Surrogate-model predictions

Crystal  Symmetry  Case  Method  Remark  Result
rutile SnO2  P42/mnm  Al on Sn's site next to Ca on Sn's site  ML-HSE06  shallow levels aren't counted  E_CBM - E(-/2-) 1.32 eV
HZO (HfZrO4)  Pc  Ba-on-Zr substitution next to the Hf vacancy, ordered alloy  surrogate HSE06  shallow levels aren't counted  E_CBM - E(4-/6-) 2.93 eV
fluorite ceria  -  Ga-on-Ce substitution next to a Na interstitial  surrogate HSE06  shallow levels aren't counted  E_CBM - E(0/-) 0.18 eV
IGZO (InGaZnO4)  P2/m  Cd-on-Ga substitution next to a Zn-on-Ga antisite, ordered alloy  ML-estimated HSE06  shallow levels aren't counted  E_CBM - E(0/-) 2.3 eV
monoclinic hafnium oxide  -  Re-on-Hf substitution next to a Si-on-Hf substitution  ML-estimated HSE06  shallow levels aren't counted  E_CBM - E(2-/3-) 0.4 eV
2H-molybdenum disulfide  P63/mmc  Si-on-S substitution next to a F interstitial  estimated HSE06  shallow levels aren't counted  E_CBM - E(-/2-) 0.02 eV
wurtzite gallium nitride  -  P-on-N substitution next to a Re-on-Ga substitution  ML-estimated HSE06  shallow levels aren't counted  E_CBM - E(0/-) 0.21 eV
cubic indium oxide  -  S-on-O substitution next to a Zr-on-In substitution  estimated HSE06  shallow levels aren't counted  E_CBM - E(5+/3+) 2.04 eV
CuAu-I ordered InGaAs2  -  Si-on-In substitution next to a Mn interstitial, ordered alloy  estimated HSE06  shallow levels aren't counted  E_CBM - E(2+/+) 0.43 eV
diamond (carbon)  -  substitutional Ag next to substitutional Ge  estimated HSE06  shallow levels aren't counted  E_CBM - E(0/-) 3.53 eV
cubic cadmium telluride  -  Ta-on-Cd substitution next to a Cd self-interstitial  ML-estimated HSE06  shallow levels aren't counted  E_CBM - E(3+/+) 0.45 eV
zinc-blende ZnS  F-43m  C-on-S substitution next to a F-on-S substitution  surrogate HSE06  shallow levels aren't counted  E_CBM - E(3+/+) 3.34 eV
cubic boron nitride  -  Zn-on-B substitution next to a C interstitial  estimated HSE06  shallow levels aren't counted  E_CBM - E(0/-) 2.66 eV
4H-silicon carbide  P63mc  K-on-C substitution next to a F interstitial  ML-predicted HSE06  shallow levels aren't counted  E_CBM - E(2-/3-) 0.27 eV
zircon (ZrSiO4)  -  Ga-on-Si substitution next to an Y-on-Zr substitution  ML-predicted HSE06  shallow levels aren't counted  E_CBM - E(0/-) 5.86 eV
rhombohedral lanthanum aluminate  -  B-on-Al substitution next to an Y-on-La substitution  ML-estimated HSE06  shallow levels aren't counted  E_CBM - E(+/0) 4.79 eV
θ-Al2O3  C2/m  F on O's site next to S on O's site  surrogate HSE06  shallow levels aren't counted  E_CBM - E(3+/+) 5.8 eV
zinc-blende gallium arsenide  F-43m  C-on-As substitution next to a F interstitial  surrogate HSE06  shallow levels aren't counted  E_CBM - E(0/2-) 0.59 eV
2H-WS2  P63/mmc  Na on W's site next to a vacancy of W  surrogate HSE06  shallow levels aren't counted  E_CBM - E(-/2-) 0.68 eV
hexagonal lanthanum oxide  -  Fe-on-La substitution next to a Ge-on-La substitution  ML-HSE06  shallow levels aren't counted  E_CBM - E(0/2-) 1.87 eV
MgO  Fm-3m  interstitial Cr next to interstitial Fe  ML-predicted HSE06  shallow levels aren't counted  E_CBM - E(3+/2+) 4 eV
alpha-quartz silica  -  N-on-O substitution next to a P-on-O substitution  ML-HSE06  shallow levels aren't counted  E_CBM - E(3+/2+) 7.34 eV
wurtzite zinc oxide  P63mc  Li-on-Zn substitution next to a P-on-O substitution  ML-estimated HSE06  shallow levels aren't counted  E_CBM - E(5+/4+) 2.18 eV
hexagonal germanium dioxide  -  As-on-O substitution next to a Hf-on-Ge substitution  estimated HSE06  shallow levels aren't counted  E_CBM - E(3+/2+) 4.22 eV
β-gallium oxide  -  Cl-on-O substitution next to a K-on-Ga substitution  ML-predicted HSE06  shallow levels aren't counted  E_CBM - E(0/-) 2.93 eV
B3 aluminum arsenide  -  Nb-on-Al substitution next to a Li interstitial  ML-predicted HSE06  shallow levels aren't counted  E_CBM - E(+/0) 0.39 eV
cubic yttrium oxide  -  In-on-Y substitution next to a Zr-on-Y substitution  surrogate HSE06  shallow levels aren't counted  E_CBM - E(+/-) 0.68 eV